Rough figures, taken from calculations and perturbed at random

[approximate HSE06] hexagonal La2O3, F_O substitution paired with substitutional Si on the La sublattice (remark: some electrons of F_O–Si_La(-5) may be the host's own; F_O–Si_La(-5) may not be converged; the host may rearrange around F_O–Si_La(-5)): 0/-5 level, VBM-referenced = 4.84 eV
[approximate HSE06] BN in F-43m, S_N substitution paired with silicon on the boron site: ε(+2/+1) above the valence band maximum = 4.38 eV
[approximate HSE06] crystalline InGaZnO4, with Ga and Zn ordered in rows, Si on the Ga sublattice directly beside a vacancy left by a missing In atom (remark: Si_Ga–v_In(+2) can rearrange into a lower defect; the host may rearrange around Si_Ga–v_In(+2); a lower state of Si_Ga–v_In(+2) may be missing; Si_Ga–v_In(+1) can rearrange into a lower defect; the host may rearrange around Si_Ga–v_In(+1); Si_Ga–v_In can rearrange into a lower defect): +2/+1 charge-state transition energy above the VBM = 0.03 eV
[approximate HSE06] zinc-blende SiGe in F-43m, P_Ge-V_Ge complex, an ordered alloy (remark: P_Ge–v_Ge(0) can rearrange into a lower defect; P_Ge–v_Ge(-1) can rearrange into a lower defect; the host may rearrange around P_Ge–v_Ge(-1); P_Ge–v_Ge can rearrange into a lower defect): 0/-1 level, VBM-referenced = 0.32 eV